Estimated by a model fitted to DFT

{"formula": "tetragonal Cr₅B₃(001) on a cubic copper(I) bromide (100) substrate", "xc": "ML-estimated r2SCAN+rVV10", "remark": "this method failed a lab check: work of separation", "work of separation [J/m²]": 2.49}
{"formula": "orthorhombic Ge₂ON₂(110) on a tetragonal tungsten trioxide (001) substrate", "xc": "ML-estimated r2SCAN+rVV10", "work of separation [J/m²]": 0.8}
{"formula": "hexagonal tungsten mononitride (0001) on a trigonal Ag₂BaS₂(10-11) substrate", "xc": "ML-estimated r2SCAN+rVV10", "remark": "this method failed a lab check: work of separation", "work of separation [J/m²]": 1.86}
{"formula": "pyrochlore bismuth iridate (100) on a tetragonal Hf₃Te₂(001) substrate", "xc": "ML-estimated r2SCAN+rVV10", "work of separation [J/m²]": 0.52}
{"formula": "CsCl-type NdHg(111) on a L12 VIr₃(110) substrate", "xc": "ML-estimated r2SCAN+rVV10", "work of separation [J/m²]": 3.75}
{"formula": "Pnma HfSi(210) on Pmc21 InGaN2(010) [wurtzite (10-10)]", "xc": "ML-estimated r2SCAN+rVV10", "remark": "this method failed a lab check: work of separation", "work of separation [J/m²]": 2.42}
{"formula": "orthorhombic molybdenum diphosphide (010) on a cubic Mo₃Ge(100) substrate", "xc": "ML-estimated r2SCAN+rVV10", "work of separation [J/m²]": 3.39}
{"formula": "cubic scandium antimonide (100) on an orthorhombic copper antimony disulfide (001) substrate", "xc": "ML-estimated r2SCAN+rVV10", "remark": "this method failed a lab check: work of separation", "work of separation [J/m²]": 0.67}
{"formula": "cubic niobium-tin(111) on a cubic gallium phosphide (111)B substrate", "xc": "ML-estimated r2SCAN+rVV10", "remark": "this method failed a lab check: work of separation", "work of separation [J/m²]": 3.1}
{"formula": "orthorhombic LaRh(001) on a cubic sodium chloride (100) substrate", "xc": "ML-estimated r2SCAN+rVV10", "remark": "this method failed a lab check: work of separation", "work of separation [J/m²]": 0.43}
{"formula": "rock-salt indium monotelluride (111) on an orthorhombic chromium monoboride (021) substrate", "xc": "ML-estimated r2SCAN+rVV10", "work of separation [J/m²]": 2.47}
{"formula": "hexagonal tantalum diboride (0001) on a cubic LaPd₃(111) substrate", "xc": "ML-estimated r2SCAN+rVV10", "work of separation [J/m²]": 3.97}
{"formula": "rhombohedral titanium(III) oxide (0001) on a cubic magnesium germanide (111) substrate", "xc": "ML-estimated r2SCAN+rVV10", "remark": "this method failed a lab check: work of separation", "work of separation [J/m²]": 1.46}
{"formula": "cubic YPd₃(100) on a bcc lithium(111) substrate", "xc": "ML-estimated r2SCAN+rVV10", "work of separation [J/m²]": 2.81}
{"formula": "cubic iridium(110) on a monoclinic Nb₆C₅(110) substrate", "xc": "ML-estimated r2SCAN+rVV10", "work of separation [J/m²]": 5}
{"formula": "hexagonal zirconium diboride (11-20) on a palmierite-type strontium orthovanadate (01-12) substrate", "xc": "ML-estimated r2SCAN+rVV10", "remark": "this method failed a lab check: work of separation", "work of separation [J/m²]": 1.96}
{"formula": "P6/mmm YGa2(10-11) on I4/m Ga2Te5(101)", "xc": "ML-estimated r2SCAN+rVV10", "remark": "this method failed a lab check: work of separation", "work of separation [J/m²]": 1.17}
{"formula": "hexagonal samarium(0001) on a cubic Nb₃Pt(111) substrate", "xc": "ML-estimated r2SCAN+rVV10", "work of separation [J/m²]": 3.53}
{"formula": "orthorhombic ZrPtGe(001) on a tetragonal niobium phosphide (001) substrate", "xc": "ML-estimated r2SCAN+rVV10", "work of separation [J/m²]": 4.11}
{"formula": "Pm-3m HoTl(110) on P63/mmc Ti(0001)", "xc": "ML-estimated r2SCAN+rVV10", "work of separation [J/m²]": 2.95}
{"formula": "orthorhombic cobalt monoboride (001) on a fcc copper(100) substrate", "xc": "ML-estimated r2SCAN+rVV10", "work of separation [J/m²]": 3.71}
{"formula": "hexagonal rhenium(10-10) on a tetragonal Si₃Ge(210) [diamond structure (310)] substrate", "xc": "ML-estimated r2SCAN+rVV10", "remark": "this method failed a lab check: work of separation", "work of separation [J/m²]": 3.9}
{"formula": "cubic Mo₃Ga(100) on a tetragonal zinc gallium selenide (100) substrate", "xc": "ML-estimated r2SCAN+rVV10", "remark": "this method failed a lab check: work of separation", "work of separation [J/m²]": 2.06}
{"formula": "R3m MoS2(0001) on Amm2 BaTiO3(100)", "xc": "ML-estimated r2SCAN+rVV10", "work of separation [J/m²]": 0.6}
{"formula": "CsCl-type YbPd(110) on a tetragonal copper aluminum diselenide (110) substrate", "xc": "ML-estimated r2SCAN+rVV10", "remark": "this method failed a lab check: work of separation", "work of separation [J/m²]": 1.41}
{"formula": "tetragonal chromium dioxide (100) on a cubic gallium nitride (110) substrate", "xc": "ML-estimated r2SCAN+rVV10", "remark": "this method failed a lab check: work of separation", "work of separation [J/m²]": 1.13}
{"formula": "Fm-3m CoSi2(110) on P2/c ScTaO4(110)", "xc": "ML-estimated r2SCAN+rVV10", "remark": "this method failed a lab check: work of separation", "work of separation [J/m²]": 1.13}
{"formula": "hexagonal lanthanum(0001) on an orthorhombic vanadium monoboride (111) substrate", "xc": "ML-estimated r2SCAN+rVV10", "work of separation [J/m²]": 2.95}
{"formula": "rock-salt indium monotelluride (110) on a tetragonal palladium sulfide (100) substrate", "xc": "ML-estimated r2SCAN+rVV10", "remark": "this method failed a lab check: work of separation", "work of separation [J/m²]": 0.99}
{"formula": "hexagonal lanthanum(0001) on a cubic TbNiSb(110) substrate", "xc": "ML-estimated r2SCAN+rVV10", "remark": "this method failed a lab check: work of separation", "work of separation [J/m²]": 2.2}
{"formula": "cubic silver bromide (100) on a cubic rubidium selenide (111) substrate", "xc": "ML-estimated r2SCAN+rVV10", "work of separation [J/m²]": 0.46}
{"formula": "P63/mcm Zr5Ge3(10-10) on F-43m VFeSb(110)", "xc": "ML-estimated r2SCAN+rVV10", "remark": "this method failed a lab check: work of separation", "work of separation [J/m²]": 3.51}